# ML estimates

TiSrN₂ (P4/nmm, no. 129), for T = 300 K by ML-r²SCAN -> monoisotopic lattice thermal conductivity 10.8 W/m-K